| Crystal | Space group | System | Method | Remark | E$_{form}$ (E$_F$ at midgap) [eV] |
|---|---|---|---|---|---|
| Ca$_3$SeS$_2$ | P-3m1 | F$_{\mathrm{Se}}$, growth conditions most conducive to defect formation | ML-r²SCAN with HSE06 band edges | further charges may be stable | -0.44 |